Surrogate-model predictions for real and hypothetical materials (not calculations)

Formula  Space group  Case  Theory  Remark  Formation energy (charge 0, Fermi level at VBM) [eV]
BaAgP  P63/mmc  point defect C_P, in the growth that favours it most  ML-r2SCAN+rVV10 with HSE06 band edges  further charges may be stable  3.40